Calculated results with some random noise added

1. hexagonal gallium mononitride, P-F pair (P(N)–Fᵢ): approximate HSE transition level above valence band (+3/+1) 0.82 eV
2. theta-aluminum(III) oxide, Si-H pair (Si(Al)–Hᵢ): approximate HSE (remark: at or just beyond a band edge in HSE06) transition level above valence band (0/-2) 6.56 eV
3. cubic gallium monoarsenide, Cu-In pair (CuGa–InGa): approximate HSE transition level above valence band (0/-1) 0.28 eV
4. monoclinic hafnium(IV) oxide, W-vacancy pair (WHf–VO): approximate HSE transition level above valence band (+2/+1) 3.22 eV
5. indium gallium zinc oxide in P2/m, #10, W-vacancy pair (WIn–VIn), ordered alloy phase: approximate HSE transition level above valence band (0/-1) 2.78 eV
6. 4H-SiC in P63mc, Be on Si's site next to Be on Si's site: approximate HSE (remark: Be_Si–Be_Si(-4) may not be converged; Be_Si–Be_Si can rearrange into a lower defect) transition level above valence band (-3/-4) 2.54 eV